Estimated by a model fitted to DFT

[ML-predicted hybrid DFT (HSE06)] zinc-blende InP (F-43m), As on In's site next to a vacancy of P: binding energy (neutral defects, isolated defects minus complex) = 1.36 eV
[ML-hybrid DFT (HSE06)] zinc-blende GaAs (F-43m), Cu on Ga's site next to Zr on Ga's site: binding energy (neutral defects, isolated defects minus complex) = 1.54 eV
[ML-estimated hybrid DFT (HSE06)] monoclinic hafnium oxide, B_Hf-Cd_Hf associate: binding energy (neutral defects, isolated defects minus complex) = 1.32 eV
[ML-hybrid DFT (HSE06)] α-quartz SiO2 (P3221), N on O's site next to Y on Si's site: binding energy (Fermi energy at mid-gap, isolated defects minus complex) = -0.07 eV
[surrogate hybrid DFT (HSE06)] alpha-gallium nitride, W_Ga-Niᵢ associate: binding energy ((W_Ga-Niᵢ)³⁺ from W_Ga²⁺ + Niᵢ⁺, isolated defects minus complex) = -0.45 eV
[ML-hybrid DFT (HSE06)] diamond cubic silicon, Sb_Si-Cuᵢ associate: binding energy (neutral defects, isolated defects minus complex) = 0.25 eV
[ML-hybrid DFT (HSE06)] β-gallium oxide, Ca_Ga-La_Ga associate: binding energy (neutral defects, isolated defects minus complex) = 0.3 eV
[estimated hybrid DFT (HSE06)] IGZO (P2/m), Nb_Ga-Ti_Zn associate, ordered alloy: binding energy (Fermi energy at the valence band edge, isolated defects minus complex) = -1.01 eV
[ML-predicted hybrid DFT (HSE06)] CuAu-I ordered InGaAs2 (P-4m2), Sn on In's site next to W on In's site, an ordered alloy: binding energy ((Sn_In-W_In)²⁺ from Sn_In⁺ + W_In⁺, isolated defects minus complex) = -0.23 eV
[ML-hybrid DFT (HSE06)] wurtzite aluminum nitride, Be_Al-Se_N associate: binding energy (neutral defects, isolated defects minus complex) = 5.82 eV
[ML-hybrid DFT (HSE06)] zinc-blende ZnSe, In_Zn-Na_Zn associate: binding energy ((In_Zn-Na_Zn)⁰ from In_Zn⁺ + Na_Zn⁻, isolated defects minus complex) = 0.39 eV
[ML-hybrid DFT (HSE06)] rutile germanium dioxide (P4₂/mnm), C_Ge-Na_Ge associate: binding energy (neutral defects, isolated defects minus complex) = 1.62 eV
[ML-estimated hybrid DFT (HSE06)] hexagonal boron nitride, Si_N-Cᵢ associate: binding energy (Fermi energy at mid-gap, isolated defects minus complex) = 3.31 eV
[ML-hybrid DFT (HSE06)] C-type yttrium oxide, As_O-Ba_Y associate: binding energy ((As_O-Ba_Y)²⁺ from As_O³⁺ + Ba_Y⁻, isolated defects minus complex) = 1.64 eV
[estimated hybrid DFT (HSE06)] HZO (Pc), Be_Hf-Ti_Zr associate, ordered alloy: binding energy (Fermi energy at the conduction band edge, isolated defects minus complex) = -0.37 eV
[estimated hybrid DFT (HSE06)] α-alumina, V_O-Coᵢ associate: binding energy ((V_O-Coᵢ)⁻ from V_O⁰ + Coᵢ⁻, isolated defects minus complex) = 2.31 eV